Machine-learning estimates, not calculations

surrogate HSE06 predicts that a nearest-neighbor pair of an extra, interstitial C atom and a P_O substitution in α-quartz SiO2 (remark: shallow levels aren't counted) has a +3/+2 ionization level above the VBM of 0.17 eV.
surrogate HSE06 predicts that a nearest-neighbor pair of a V_Si vacancy and scandium replacing a silicon atom in c-Si (remark: shallow levels aren't counted) has a transition level above valence band (-1/-2) of 1.12 eV.
ML-predicted HSE06 predicts that the 1NN complex of Ga substituting for Si with the O-on-N substitution in β-Si3N4 (space group P63/m) (remark: shallow levels aren't counted) has a ε(0/-2) above the valence band maximum of 4.66 eV.
estimated HSE06 gives an In atom occupying a Mo site paired with Nb on the Mo site in 2H-MoS2 (remark: shallow levels aren't counted) a ε(-1/-2) above the valence band maximum of 0.34 eV.
ML-predicted HSE06 predicts that magnesium in place of one silicon atom beside cadmium substituting for silicon in zircon, ZrSiO4 (remark: shallow levels aren't counted) has a 0/-1 charge-state transition energy above the VBM of 1.59 eV.
ML-HSE06 predicts that C on Si's site next to interstitial Cr in 4H-SiC (remark: shallow levels aren't counted) has a transition level above valence band (+2/+1) of 1.04 eV.
ML-HSE06 predicts that a nearest-neighbor pair of a Be_i interstitial and Si substituting for Zn in InGaZnO4 (space group P2/m) (an ordered alloy) (remark: shallow levels aren't counted) has an energy of the +4/+2 transition above the valence band top of 2.75 eV.
ML-HSE06 predicts that a Nb_Hf substitution next to a Fe interstitial in monoclinic HfO2 (space group P21/c) (remark: shallow levels aren't counted) has a -2/-3 ionization level above the VBM of 5.63 eV.
ML-HSE06 gives the first-neighbour pair formed by one H atom in an interstitial position and Re occupying one Hf site in HfSiO4 (space group I41/amd) (remark: shallow levels aren't counted) a +4/+3 level relative to the VBM of 1.39 eV.
surrogate HSE06 gives Ga on O's site next to Sn on Al's site in sapphire (Al2O3) (remark: shallow levels aren't counted) a E(+1/0) − E_VBM of 3.48 eV.
ML-HSE06 gives the Be interstitial in the first coordination shell of a single C interstitial in wurtzite AlN (space group P63mc) (remark: shallow levels aren't counted) a location of ε(+2/+1) above the valence band edge of 2 eV.
ML-HSE06 predicts that a single N interstitial adjacent to one F atom in place of a host O atom in monoclinic ZrO2 (remark: shallow levels aren't counted) has a ε(0/-1) above the valence band maximum of 3.23 eV.